# Approximate values from a learned model for real and hypothetical materials (not simulated directly)

Crystal; Space group; Case; Theory; Remark; Result
tetragonal Ca2ZrO4; I4/mmm, #139; (0 0 1) surface plane; ML-DFT-r2SCAN; -; ionization potential 5.0 eV
Cr3Ca on an amorphous Al2O3 substrate; -; -; ML-DFT-r2SCAN; a learned potential made the glass; work of separation with slabs frozen at the interface geometry 2.4 J m-2
double perovskite calcium magnesium tungstate; -; -; ML-DFT-r2SCAN; -; high-frequency dielectric constant 4.1
hexagonal Cr2AlC (0001)/orthorhombic CaZrO3 (001) interface; -; -; ML-r2SCAN+rVV10 with HSE06 band edges; this method failed a lab check; electron injection barrier 1.2 eV
tetragonal ZnBeSi2N4; I-4, #82; Ni-for-Zn substitution; ML-DFT-HSE06; further charges may be stable; (0/-1) CTL above the VBM 3.6 eV
Ca2Pt3O8; C2/m; (110) surface, from the bulk band edges; ML-DFT-r2SCAN; -; ionization potential 5.3 eV
Ba2GeSe4; Ama2; Li on Ba's site; ML-DD-RSH-CAM; further charges may be stable; (0/-1) CTL above the VBM 0.7 eV
BiOCl monolayer in contact with TaN (100); -; -; ML-r2SCAN+rVV10 with HSE06 band edges; this method failed a lab check; electron injection barrier -0.6 eV
monoclinic RuSb4; P2_1/c, #14; -; ML-DFT-HSE06; -; predicted bandgap 0.1 eV
monoclinic Cd11Zn4TaTe16; Cm, #8; -; ML-r2SCAN+rVV10; -; bulk modulus 43 GPa
La8InGa7O24; Cm; -; ML-DFT-r2SCAN; -; valence-band hole effective mass 2.1 m_0
amorphous Al–Bi–Ti–O (17.6 at.% Al, 12.3 at.% Bi, 8.4 at.% Ti and 61.7 at.% O); -; -; ML-r2SCAN+rVV10; a learned potential made the glass; Young's modulus 93 GPa
cubic ZnS (110)/cubic Mg2Sn (111) interface; -; -; ML-r2SCAN+rVV10 with HSE06 band edges; -; valence band lineup (ZnS measured from Mg2Sn) -2.4 eV
triclinic Y7MoPd8O28; P1, #1; (0 1 1) surface plane; ML-DFT-r2SCAN; -; E_surf 1.3 J m-2
trigonal Bi2Mn8Te5; P3m1, #156; -; ML-DFT-HSE06; -; predicted bandgap 0.8 eV
amorphous Nb–Bi–La–Zn–O (16.8 at.% Nb, 10.4 at.% Bi, 4.4 at.% La, 2 at.% Zn and 66.3 at.% O); -; -; ML-r2SCAN with HSE06's shift; "a learned potential made the glass; this method failed a lab check"; predicted Tauc gap 3.9 eV
amorphous GeSiSe (atomic ratio Ge:Si:Se = 29:8:63); -; -; an ML model of a learned potential; -; volumetric mass density 4.0 g/cm³
rhombohedral Mn3TiS6; R3, #146; -; ML-DFT-r2SCAN; -; enthalpy of formation -1.1 eV atom⁻¹
tetragonal CsIr2B2; P4/mmm, #123; (1 1 2) surface plane; ML-r2SCAN+rVV10; -; electron work function 3.0 eV
MoIn on amorphous Al2O3; -; -; ML-DFT-r2SCAN; a learned potential made the glass; work of separation with slabs frozen at the interface geometry 0.5 J m-2
Ag3NbSe2S2; Cmm2; Ga on Nb's site; ML-DFT-HSE06; further charges may be stable; (0/-1) CTL above the VBM 0.6 eV
Ag (111)–4H-type SiC (10−10) interface; -; -; ML-r2SCAN+rVV10; this method failed a lab check; work of separation 2.1 J m-2
tetragonal TbSn3Bi5; P4/mmm, #123; (1 1 0) surface plane; ML-DFT-r2SCAN; -; electron work function 4.0 eV
GaTe monolayer in contact with Ni (100); -; -; ML-r2SCAN+rVV10 with HSE06 band edges; this method failed a lab check; electron injection barrier 0.8 eV